Surrogate-model predictions

| formula | theory | remark | W$_{sep}$ [J m-2] |
|---|---|---|---|
| TiAl$_{3}$(112) (I4/mmm) grown on KAgO(101) (I4/mmm) | surrogate r2SCAN+rVV10 | this method failed a lab check: work of separation | 1.6 |
| Cu(001) on HfGeO4(001) (scheelite structure) | surrogate r2SCAN+rVV10 | this method failed a lab check: a work of adhesion's change between two substrates | 1.1 |
| CoGa(110) (Pm$\bar{3}$m) grown on ZnIn$_{2}$Se$_{4}$(100) (I$\bar{4}$) | surrogate r2SCAN+rVV10 | this method failed a lab check: work of separation | 0.8 |
| Ti$_{2}$GaC(0001) (P6$_{3}$/mmc) grown on NbPd$_{3}$(001) (I4/mmm) | surrogate r2SCAN+rVV10 | - | 4.9 |
| ThOSe(001) (P4/nmm) grown on La$_{2}$O$_{2}$Se(01$\bar{1}$1) (P$\bar{3}$m1) | surrogate r2SCAN+rVV10 | - | 0.6 |
| NbN(10$\bar{1}$0) (P$\bar{6}$m2) grown on Ag$_{2}$F(01$\bar{1}$1) (P$\bar{3}$m1) | surrogate r2SCAN+rVV10 | - | 1.3 |
| InTe(100) (Fm$\bar{3}$m) grown on Mo$_{2}$N(001) (I4$_{1}$/amd) | surrogate r2SCAN+rVV10 | - | 1.9 |
| HfIr$_{3}$(110) (Pm$\bar{3}$m) grown on B$_{13}$C$_{2}$(0001) (R$\bar{3}$m) | surrogate r2SCAN+rVV10 | - | 4.7 |
| PbTe(110) (Fm$\bar{3}$m) grown on RbCaF$_{3}$(110) (Pm$\bar{3}$m) | surrogate r2SCAN+rVV10 | - | 0.6 |
| MoO$_{2}$(100) (P4$_{2}$/mnm) grown on Si$_{2}$CN$_{4}$(100) (Aea2) | surrogate r2SCAN+rVV10 | this method failed a lab check: work of separation | 1.1 |
| Re(0001) on Sn-ended Ti2SnC(0001) (211 MAX structure) | surrogate r2SCAN+rVV10 | this method has passed no lab check, and failed one on pairs that react | 3.4 |
| Zr$_{3}$Si(100) (P4$_{2}$/n) grown on SrO(100) (Fm$\bar{3}$m) | surrogate r2SCAN+rVV10 | this method failed a lab check: work of separation | 1.5 |
| P213 FeSi(110) on Pm-3m KHgF3(110) | surrogate r2SCAN+rVV10 | - | 2.5 |
| W(111) (Pm$\bar{3}$n) grown on Co$_{2}$Al$_{9}$(101) (P2$_{1}$/c) | surrogate r2SCAN+rVV10 | - | 4.9 |
| ZrB$_{2}$(0001) (P6/mmm) grown on Ag(111) (Fm$\bar{3}$m) | surrogate r2SCAN+rVV10 | - | 3.1 |
| BaTiO$_{3}$(100) (P4mm) grown on OsP$_{2}$(101) (Pnnm) | surrogate r2SCAN+rVV10 | - | 1.8 |